Predictions of a model fitted to DFT for real and hypothetical materials

We ran ML-r²SCAN on Sc8GeP3Ru4 [P1] and found that its first (lowest) plasmon energy is 16.5 eV. We ran ML-r²SCAN + spin-orbit coupling on SrAg2SeS [I4cm] and found that its r2SCAN band gap with spin-orbit coupling is 1.12 eV. We ran ML-r²SCAN on Pt6Ag5Ta [Immm] and found that its ρ is 16.3 g/cm^3. When CdPb2Sb2 [R-3m] is calculated with ML-r²SCAN+rVV10, the resistivity–mean free path product (ρλ) is 18.9 ×10⁻¹⁶ Ω m². When GdYScSbO7 [Imma] (calculated at 300 K) is calculated with ML-r²SCAN, the phonon frequency at which cumulative κ_lat reaches 50% of the total is 60.3 cm-1. We ran ML-r²SCAN+rVV10 on Pnma Cr3C2(001) on Imma BaAg2(011) and found that its work function difference (Cr3C2 minus BaAg2) is 2.52 eV. When BiSbW3S8 [P1] is calculated with ML-r²SCAN, the mean atomic volume is 21.7 Å^3/atom. When a (101)-oriented CaCr2O4 surface [I41/a] is calculated with ML-r²SCAN, the isotropic surface stress f (tensile positive) is 0.31 N/m.